These calculated values have been blurred a little, so none is exact.

Property: E_seg (relative to bulk GaN); system: S replacing N at the interface between AlN and the GaN(0001) substrate (2.85·10¹⁴ at./cm²); approximate hybrid DFT (HSE06) value: 0.02 eV.
The approximate DFT (r2SCAN) result for the E_seg (relative to bulk Si0.75Ge0.25) of interstitial Cl at the Si0.75Ge0.25/Si(110) interface (0.6·10¹⁴ at./cm²) (remark: the alloy is an ordered stand-in) is 0.02 eV.
The approximate DFT (r2SCAN) data give the E_seg (relative to bulk GaAs) for Bi in place of As at the interface of AlAs on GaAs(001) (0.78×10¹⁴ per cm²) as 0.0 eV.
Result for the Ge/Si(001) heterostructure with an interfacial Ge or Si atom replaced by Sn (1.69·10¹⁴ at./cm²), approximate DFT (r2SCAN) level, interface segregation energy E_seg with respect to bulk Ge: 0.0 eV.
In this work, the interface segregation energy E_seg with respect to bulk Ge for the GaAs/Ge(001) heterojunction with Te replacing an interfacial Ge atom (1.55·10¹⁴ at./cm²) at the approximate DFT (r2SCAN) level is about -0.24 eV.
The E_seg (relative to bulk Si0.75Ge0.25) for C in place of Ge or Si at the interface of Si0.75Ge0.25 on Si(001) (1.69×10¹⁴ per cm²) (remark: the alloy is an ordered stand-in), according to approximate DFT (r2SCAN), is about -0.1 eV.
If approximate hybrid DFT (HSE06) is used for the GaAs/Ge(110) heterojunction with Sb replacing an interfacial Ge atom (1.46·10¹⁴ at./cm²), the resulting interface segregation energy E_seg with respect to bulk Ge is -0.09 eV.
Evaluating the E_seg (relative to bulk In0.5Ga0.5As) for the C-on-As or C-on-P substitutional defect at the interface of In0.5Ga0.5As on (001) InP (1.43·10¹⁴ at./cm²) with approximate DFT (r2SCAN) gives 0.05 eV.
For the GaAs/Ge(001) heterojunction with Si replacing an interfacial Ge atom (1.55·10¹⁴ at./cm²), the interface segregation energy E_seg with respect to bulk Ge at the approximate hybrid DFT (HSE06) level of theory is -0.04 eV.
Going by approximate hybrid DFT (HSE06), the E_seg (relative to bulk In0.5Ga0.5P) for the Al-on-Ga or Al-on-In substitutional defect at the interface of In0.5Ga0.5P on (001) GaAs (1.56·10¹⁴ at./cm²) should be about 0.0 eV.
The approximate DFT (r2SCAN) E_seg (relative to bulk In0.5Al0.5P) for F as an interstitial at the interface of In0.5Al0.5P on In0.5Ga0.5P(001) (1.55×10¹⁴ per cm²) is about -0.06 eV.
The table lists the approximate DFT (r2SCAN) E_seg (relative to bulk GaAs) for the Al-on-Ga or Al-on-In substitutional defect at the interface of In0.25Ga0.75As on (001) GaAs (1.56·10¹⁴ at./cm²) as -0.03 eV.
In this work, the E_seg (relative to bulk Si0.5Ge0.5) for boron occupying Ge or Si lattice sites at the interface of Si0.5Ge0.5 on (111)-oriented silicon (1.95·10¹⁴ at./cm²) (remark: the alloy is an ordered stand-in) at the approximate hybrid DFT (HSE06) level is 0.1 eV.
